ML estimates (not first-principles results).

| Formula | Symmetry | System | Theory | Remark | Result |
|---|---|---|---|---|---|
| AlCdNaS4Zn | I-4 | substitutional F impurity at the S site, in the growth that favours it most | ML-r2SCAN+rVV10 with HSE06 band edges | further charges may be stable | formation energy with Fermi level in mid gap 1.02 eV |
| WMoS4 | P-6m2 | Nb on W's site, in the growth that favours it most | ML-r2SCAN+rVV10 with HSE06 band edges | further charges may be stable | formation energy with Fermi level in mid gap -0.41 eV |
| O7SrV3 | Pmmn | O interstitial, in the growth that favours it most | ML-r2SCAN with HSE06 band edges | further charges may be stable | formation energy with Fermi level in mid gap 1.58 eV |
| AlP4Sc3 | P-43m | substitutional Ni impurity at the Sc site | an ML model of the study of a defect (r2SCAN, against HSE06's band edges) | further charges may be stable | defect's formation energy in mid-gap, under the growth that favours it 2.28 eV |
| Li2SSe2Sn | Cmc21 | Sn-on-Li antisite, in the growth that favours it most | ML-r2SCAN+rVV10 with HSE06 band edges | further charges may be stable | formation energy with Fermi level in mid gap 0.88 eV |
| Sn2GeS4 | P21/c | F on S's site, in the growth that favours it most | ML-r2SCAN with HSE06 band edges | further charges may be stable | formation energy with Fermi level in mid gap 0.73 eV |
| tin monoselenide | Pnma | substitutional F impurity at the Se site, in the growth that favours it most | ML-r2SCAN+rVV10 with HSE06 band edges | further charges may be stable | formation energy with Fermi level in mid gap 0.86 eV |
| BaCuP3Si2 | P21/m | substitutional S impurity at the P site, in the growth that favours it most | ML-r2SCAN with HSE06 band edges | further charges may be stable | formation energy with Fermi level in mid gap 1.36 eV |
| ordered WSe1.5S0.5 | P63/mmc | interstitial H atom | an ML model of the study of a defect (r2SCAN+rVV10, against HSE06's band edges) | further charges may be stable | defect's formation energy in mid-gap, under the growth that favours it 1.69 eV |
| feldspar-type Ga2O8Si2Sr | - | substitutional Tb impurity at the Sr site, in the growth that favours it most | ML-r2SCAN with HSE06 band edges | further charges may be stable | formation energy with Fermi level in mid gap 0.37 eV |
| MgCd4S5 | R3m | Li on Mg's site, in the growth that favours it most | ML-r2SCAN+rVV10 with HSE06 band edges | further charges may be stable | formation energy with Fermi level in mid gap 0.24 eV |
| AgTaO3 | R-3 | V on Ta's site, in the growth that favours it most | ML-r2SCAN with HSE06 band edges | further charges may be stable | formation energy with Fermi level in mid gap 0.82 eV |
| CuHg2InSe4 | Cm | interstitial C atom | an ML model of the study of a defect (r2SCAN+rVV10, against HSE06's band edges) | further charges may be stable | defect's formation energy in mid-gap, under the growth that favours it 3.64 eV |
| Ag2Se3Si | P21/c | substitutional C impurity at the Se site, in the growth that favours it most | ML-r2SCAN with HSE06 band edges | further charges may be stable | formation energy with Fermi level in mid gap 3.06 eV |
| Nb3O18Sb7 | P1 | Sb interstitial, in the growth that favours it most | ML-r2SCAN with HSE06 band edges | further charges may be stable | formation energy with Fermi level in mid gap 1.33 eV |
| Sr5ZnBiPAuN | P1 | C on N's site, in the growth that favours it most | ML-r2SCAN+rVV10 with HSE06 band edges | further charges may be stable | formation energy with Fermi level in mid gap 2.81 eV |
| BaSi4O9 | P-6c2 | Mn on Si's site, in the growth that favours it most | ML-r2SCAN with HSE06 band edges | further charges may be stable | formation energy with Fermi level in mid gap 1.00 eV |
| ordered Mg0.25Cd0.75Te | P-43m | substitutional Al impurity at the Mg site | an ML model of the study of a defect (r2SCAN+rVV10, against HSE06's band edges, with one trapped carrier's self-interaction removed) | further charges may be stable | defect's formation energy in mid-gap, under the growth that favours it -0.15 eV |
| Gd2O12Si3Sr3 | Ia-3d | vacancy on the Sr sublattice, in the growth that favours it most | ML-r2SCAN with HSE06 band edges | further charges may be stable | formation energy with Fermi level in mid gap 0.88 eV |
| wurtzstannite CZTSe | - | vacancy on the Zn sublattice, in the growth that favours it most | ML-r2SCAN with HSE06 band edges | further charges may be stable | formation energy with Fermi level in mid gap 1.06 eV |
| BaSn3O4 | P-62c | interstitial Ag | an ML model of the study of a defect (r2SCAN, against HSE06's band edges) | further charges may be stable | defect's formation energy in mid-gap, under the growth that favours it 1.53 eV |
| RuSi | P213 | Au on Si's site, in the growth that favours it most | ML-r2SCAN with HSE06 band edges | further charges may be stable | formation energy with Fermi level in mid gap 2.04 eV |
| K3NbSe4 | Pnma | substitutional F impurity at the Se site, in the growth that favours it most | ML-r2SCAN+rVV10 with HSE06 band edges | further charges may be stable | formation energy with Fermi level in mid gap 0.97 eV |
| Na6ZnS4 | P63mc | Rh on S's site | an ML model of the study of a defect (r2SCAN+rVV10, against HSE06's band edges) | further charges may be stable | defect's formation energy in mid-gap, under the growth that favours it 2.44 eV |